Estimated by a model fitted to DFT

Crystal & Functional & Remark & Result \\
\hline
Cmcm CaTi2O4(010) on P63/mmc WB2(0001) & estimated r2SCAN+rVV10 & - & work per unit area to separate the interface into two free surfaces 3.51 J m⁻² \\
Mg(0001)/ε-TaN-structured TaN(10−11) & estimated r2SCAN+rVV10 & this method has passed no lab check, and failed one on pairs that react & reversible work per unit area to separate the interface into two free surfaces 2.07 J m⁻² \\